Provenance: each value below was estimated by a machine-learned model emulating the named method, and none was calculated or measured. Some random noise has been added.

Our estimated r2SCAN estimate of the segregation energy (negative when the best interface site is more stable than a site inside the semiconductor) for YGa2 on Si(001) with one Te atom in place of a host Si atom at the interface (remark: an idealized interface) is -1.55 eV.
According to estimated r2SCAN+rVV10, the interfacial work of separation for Ir(111) deposited over 0.62 ML of F on corundum-type In2O3(0001) (remark: this method failed a lab check: a work of adhesion's change between two substrates) equals about 0.9 J/m^2.
Turning to the YGa/Si(111) heterointerface hosting a single As atom replacing Si (remark: an idealized interface), the estimated r2SCAN interfacial dopant segregation energy amounts to about -2.34 eV.
Checked the estimated HSE06 binding energy (positive if they attract) (between neutral defects) for the Na–N complex (Na$_\text{i}$–N$_\text{C}$) in 4H-carborundum and got about 1.3 eV.
Result for the Zn–N complex (Zn_{i}–N_{O}) in rutile SnO2, estimated HSE06 level, E_bind (neutral pair from neutral constituents, isolated defects minus complex): 2.9 eV.
This section concerns a H–Si defect pair (H_i–Si_O) in corundum (alumina), whose association energy for neutral defects (> 0 is attractive) in estimated HSE06 is 4.3 eV.
